Calculated results with some random noise added

approximate HSE06 predicts that a N interstitial defect in 4H-SiC (remark: N_i can rearrange into a lower defect) has a (+1/0) donor level above the valence band of 0.41 eV.

approximate HSE06 predicts that F interstitial migration in Ge (1- charge state) has a 3D migration barrier of 1.07 eV.

approximate HSE06 predicts that the Sc–vacancy complex (Sc_Al–V_N) in AlN has a (+1/0) donor level above the valence band of 3.74 eV.

approximate HSE06 gives the Si–Sr complex (Si_Hf–Sr_Hf) in HfO2 (Pca21) (remark: some electrons of Si_Hf–Sr_Hf(-4) may be the host's own) a (−2/−4) transition level above the valence band of 5.54 eV.

approximate HSE06 gives the vacancy–H complex (V_N–H_i) in BN (F-43m) (remark: v_N–H_i(-1) can rearrange into a lower defect; v_N–H_i can rearrange into a lower defect; v_N can rearrange into a lower defect) a pairing energy for (V_N-H_i)⁻¹ formed from V_N⁰ + H_i⁻¹ (positive if bound) of 4.29 eV.

approximate HSE06 gives the C–N complex (C_Ga–N_i) in GaN a pairing energy for (C_Ga-N_i)⁰ formed from C_Ga⁺¹ + N_i⁻¹ (positive if bound) of 3.7 eV.

approximate HSE06 predicts that Hf on In's site next to W on In's site in bixbyite In2O3 (Ia-3) has a pairing energy for neutral defects (positive if bound) of -0.45 eV.

approximate HSE06 predicts that the S–Si complex (S_P–Si_In) in InP has a pairing energy for (S_P-Si_In)⁺² formed from S_P⁺¹ + Si_In⁺¹ (positive if bound) of -0.79 eV.

approximate HSE06 predicts that the Ge–O complex (Ge_La–O_i) in A-type La2O3 has a (+2/+1) double donor level above the valence band of 1.02 eV.

approximate HSE06 gives B interstitial migration in GaAs (1+ charge state) a 3D migration barrier of 1.19 eV.

approximate HSE06 predicts that Sc on Hf's site next to a vacancy of O in HfZrO4 (Pc) (an ordered alloy) has a pairing energy for EF at the CBM (positive if bound) of -0.43 eV.

approximate HSE06 predicts that the Be–vacancy complex (Be_Ga–V_Ga) in β-Ga2O3 (remark: Be_Ga–v_Ga(+1) can rearrange into a lower defect; a lower state of Be_Ga–v_Ga(+1) may be missing; Be_Ga–v_Ga(0) can rearrange into a lower defect; Be_Ga–v_Ga can rearrange into a lower defect) has a (+1/0) donor level above the valence band of 1.49 eV.